# Neural-network predictions for possibly hypothetical materials (not calculations)

When a MgZrAs2O8(0 1 1) slab (Pbcm, No. 57) is calculated with ML-DFT-r2SCAN, the ionisation energy is 7.95 eV. When the Sc impurity in Ti at T = 800 K is calculated with ML-DFT-r2SCAN, the Gibbs free energy of grain boundary segregation is -0.11 eV. We ran ML-DFT-r2SCAN on a pair of Rh_Ge and Ge_Rh antisite defects in Y2Rh3Ge5 (Ibam, No. 72) (charge: 0) and found that its formation energy of a pair of neighbouring anti-site defects is 1.23 eV. We ran ML-r2SCAN+rVV10 on CrIn2ClF7 (Fm-3m) and found that its shear modulus is 27.5 GPa. We ran ML-DFT-r2SCAN on a ScTc/a-HfO2 gate stack (remark: a learned potential made the glass; this method failed a lab check) and found that its gate electrode EWF is 3.42 eV. We ran ML-r2SCAN+rVV10 on amorphous In59Ni41 oxide (remark: a learned potential made the glass) and found that its Young modulus is 106 GPa. When the (001) surface of Sc4CoBi (C2/c) is calculated with ML-RPBE, the energy of hydrogen adsorption with the revised Perdew–Burke–Ernzerhof (RPBE) functional is -0.89 eV. We ran ML-RPBE on the (001) surface of Ce2Zn5Cu5 (Pmmm) and found that its CH3 adsorption energy (RPBE) is 0.46 eV. We ran ML-r2SCAN+rVV10 with HSE06 band edges on Ag(111) on BaF2(110) and found that its Schottky barrier to the conduction band is 4.21 eV. When SrZnAsF (P4/nmm, No. 129) is calculated with ML-DFT-r2SCAN, the mean linear CTE at 300 K is 16.1 ppm/°C. When amorphous C74Si26 oxide is calculated with ML-r2SCAN+rVV10 (remark: a learned potential made the glass), the Young modulus is 38.5 GPa. We ran ML-r2SCAN+rVV10 with HSE06 band edges on 1L-Bi2Se3 in contact with Pt3Sn(111) (remark: this method failed a lab check) and found that its Schottky barrier to the conduction band is -0.54 eV.